Compound	Functional	Remark	per-atom formation energy [eV per atom]
a-B<sub>5</sub>C<sub>4</sub>N (2.425 g/cm3)	ML-r2SCAN+rVV10	a learned potential made the glass	0.14